Q: What does ML-r²SCAN give for monoclinic Ba₄SrCo₉SnPd₉ in Pc?
A: The predicted band gap is 0.0 eV.

Task: estimate the ML-r²SCAN result for SmAcBe2O5 in P1 (remark: 4f levels left out).
Answer: predicted band gap 4.8 eV

Task: estimate the ML-r²SCAN result for trigonal Rb₃Cu₂ZnF₉ in P3̄m1.
Answer: predicted band gap 0.0 eV

Q: What does ML-r²SCAN give for tetragonal RhIr₂La in P4mm?
A: The predicted band gap is 0.0 eV.

Task: estimate the ML-r²SCAN result for RaMgMoO5 in P21/c.
Answer: predicted band gap 3.3 eV

Q: What does ML-r2SCAN+rVV10 give for Ca3PbCl8 in R-3m?
A: The predicted band gap is 4.3 eV.

Task: estimate the ML-r2SCAN+rVV10 result for cubic K₂HgAs₂S₈ in Pa3̄.
Answer: predicted band gap 2.1 eV

Task: estimate the ML-r²SCAN result for tetragonal Sc₅NbRu₄ in P42₁2.
Answer: predicted band gap 0.0 eV